{"formula": "Sc3Zn(20-21) surface", "sg": "P63/mmc", "xc": "ML-r²SCAN", "surface energy per unit area [J/m²]": 1.32}